Approximate values: calculated results with some random noise added.

In approximate r2SCAN+rVV10 with HSE06 band edges, the barrier height for electrons going from MoS<sub>2</sub> to ZnSe associated with a cubic ZnSe(110)/hexagonal MoS<sub>2</sub>(0001) junction is about 0.50 eV.
For the barrier height for electrons going from Ca<sub>2</sub>V<sub>2</sub>O<sub>7</sub> to ZnGeAs<sub>2</sub> of a tetragonal ZnGeAs<sub>2</sub>(110)/triclinic Ca<sub>2</sub>V<sub>2</sub>O<sub>7</sub>(001) junction, approximate r2SCAN+rVV10 with HSE06 band edges yields about 0.37 eV.
The approximate r2SCAN+rVV10 with HSE06 band edges prediction for the barrier height for electrons going from CdTe to Ba<sub>2</sub>ZrS<sub>4</sub> of I4/mmm Ba2ZrS4(001) on F-43m CdTe(110) is -0.86 eV.
System: a tetragonal ZnAl<sub>2</sub>Se<sub>4</sub>(100)/hexagonal GaN(11-20) junction; functional: approximate r2SCAN+rVV10 with HSE06 band edges; barrier height for electrons going from GaN to ZnAl<sub>2</sub>Se<sub>4</sub>: about -1.76 eV.
System: F-43m CdS(100) on C2/m Al2O3(100); functional: approximate r2SCAN+rVV10 with HSE06 band edges; barrier height for electrons going from Al<sub>2</sub>O<sub>3</sub> to CdS: about -2.24 eV.
For a tetragonal CaZnF<sub>4</sub>(101)/trigonal Nd<sub>2</sub>O<sub>2</sub>Se(01-11) junction (remark: 4f levels left out), approximate r2SCAN+rVV10 with HSE06 band edges gives the barrier height for electrons going from Nd<sub>2</sub>O<sub>2</sub>Se to CaZnF<sub>4</sub> as -0.21 eV.
For a cubic RbBr(100)/monoclinic La<sub>2</sub>SiO<sub>5</sub>(10-1) junction, approximate r2SCAN+rVV10 with HSE06 band edges gives the barrier height for electrons going from La<sub>2</sub>SiO<sub>5</sub> to RbBr as about -0.66 eV.
We report the approximate r2SCAN+rVV10 with HSE06 band edges barrier height for electrons going from MgB<sub>7</sub> to BaTe<sub>2</sub> for a tetragonal BaTe<sub>2</sub>(101)/orthorhombic MgB<sub>7</sub>(001) junction as -0.7 eV.
We report the approximate r2SCAN+rVV10 with HSE06 band edges barrier height for electrons going from UO<sub>3</sub> to ZnSnAs<sub>2</sub> for a tetragonal ZnSnAs<sub>2</sub>(110)/cubic UO<sub>3</sub>(110) junction as 0.7 eV.
